In place of calculations or measurements, all entries below give a machine-learned model's estimate of what the named method would yield. Some random noise has been added.

Entry for a film of Al3Sc(111) on TaN(001) (rock salt structure) with 7.6e14 atoms/cm² of Cl at the interface (remark: this method has passed no lab check, and failed one on pairs that react): surrogate r2SCAN+rVV10 film-substrate work of separation (including relaxation, with the impurity remaining on the surface where it is more stable) = 0.93 J/m².
Our surrogate HSE06 estimate of the defect-pair binding energy for an interstitial Na atom adjacent to Ru at a site normally held by Ge in Ge (Fd-3m) (remark: all defects neutral) is 0.7 eV.
Applied to amorphous Sc0.9Hf0.1O1.55 on Si(001) with Sn at a site normally held by Si at the interface (remark: an idealized interface; a learned potential made the glass), surrogate r2SCAN gives the interface segregation energy (referenced to the dopant inside the semiconductor, negative if the best interface site attracts it) as -0.2 eV.
Q: What is the surrogate HSE06 binding energy (energy released when two neutral defects form a neutral pair) for the first-neighbour pair formed by an extra F atom between lattice sites and substitutional Zn on the Sn site in rutile SnO2? A: 1.3 eV.
For Se at a site normally held by Ge and Pd at a site normally held by Ge on neighbouring sites in SiGe (F-43m), we find the surrogate HSE06 binding energy (neutral pair relative to its separate neutral parts, positive if bound) to be 1.29 eV.
Within surrogate r2SCAN, the solute segregation energy (energy with the dopant at its preferred interface site less that with it in the semiconductor) for P at a site normally held by Si placed at the Mo3Ge-on-Si(001) interface (remark: an idealized interface) comes to about -1.0 eV.
This section concerns a vacant O site in hexagonal La2O3 after capturing a single Fe interstitial, whose binding energy (energy released when two neutral defects form a neutral pair) in surrogate HSE06 is 2.5 eV.
If surrogate HSE06 is used for C at a site normally held by Ge directly beside the Sb-on-Ge substitution in SiGe (F-43m), the resulting neutral complex binding energy is 0.4 eV.
The surrogate r2SCAN segregation energy (energy change on moving the dopant from inside the semiconductor to its most stable interface site) for Fe at an interstitial site at the interface of Ni3Ge (Cu3Au type) on SiGe(001) (remark: an idealized interface) is about -1.7 eV.
With surrogate r2SCAN, the relaxed separation energy per unit area for In(101) bonded to tetragonal zirconia-type ZrO2(001) with an amount of Cl equivalent to 1.57 ML in between (remark: not checked against measurements) is 0.7 J/m2.
The surrogate HSE06 value of the binding energy (cost of moving the two defects far apart, all species neutral) for the F interstitial directly beside a single Co interstitial in Y2O3 (Ia-3) is 4.2 eV.
Question: For the ScRh3/SiGe(001) heterointerface hosting an extra Ag atom between lattice sites (remark: an idealized interface), what is the minimum segregation energy (interface minus semiconductor interior, at the most favourable site) in surrogate r2SCAN? Answer: about -2.0 eV.
Surrogate HSE06 | the first-neighbour pair formed by Co occupying one Al site and an extra Cl atom between lattice sites in AlN (P63mc) | binding energy (neutral pair relative to its separate neutral parts, positive if bound) | about 2.60 eV
The surrogate HSE06 functional places the neutral binding energy (referenced to the two isolated neutral defects, positive if pairing is favoured) for an adsorbed N atom and substitutional S on the Mo site on neighbouring sites in monolayer MoTe2 at 1.3 eV.
We consider an interstitial C atom at the junction of Mg (hcp) and SiGe(001) (remark: an idealized interface), for which the surrogate r2SCAN segregation energy is about -2.3 eV.
